At the ML-r2SCAN+rVV10 with HSE06 band edges level, KPrO₂(101̄4)/CaP(101̄0) (remark: 4f levels left out) shows a ΔEc (film relative to the substrate) of 0.9 eV.